Surrogate-model predictions

Calculations on a complex of an extra, interstitial Be atom and a K atom at an interstitial site in monoclinic HfO2 with estimated HSE06 yield a binding energy for E_F pinned at mid-gap of -0.24 eV.
Calculations on substitutional vanadium on the silicon site next to substitutional yttrium on the silicon site in 4H-SiC with estimated DFT-HSE06 yield a binding energy E_b for Fermi energy at the conduction band edge (positive if bound) of -0.39 eV.
With ML-HSE06, we obtain for the N vacancy paired with one O atom in an interstitial position at nearest-neighbour distance in wurtzite GaN a charge-conserving binding energy for v_N(+1) + O_i(0) → v_N–O_i(+1) of 1.78 eV.